Machine-learning estimates, not calculations

| Formula | System | Theory | Result |
|---|---|---|---|
| wurtzite GaN | S_N-W_Ga complex | ML-estimated HSE06 | fixed-charge binding energy for S_N(+1) + W_Ga(0) + e⁻ → S_N–W_Ga(0) 0.49 eV |
| polar orthorhombic HfO2 | single Na interstitial paired with Ba at a site normally held by Hf at nearest-neighbour distance | ML-estimated HSE06 | binding energy (positive if they attract) (Ba_Hf(0) + Na_i(+1) → Ba_Hf–Na_i(+1)) 0.38 eV |
| α-Al2O3 | F_O substitution paired with Li replacing an Al atom | ML-predicted HSE06 | binding energy in the neutral charge state 8.03 eV |
| β-Ga2O3 | C_Ga-F_O pair | ML-predicted HSE06 | association energy for C_Ga(+1) + F_O(+1) → C_Ga–F_O(+2) 0.42 eV |
| 4H-SiC | Ag on C's site next to Ge on Si's site | ML-predicted HSE06 | binding energy when E_F lies at the conduction band's bottom -0.06 eV |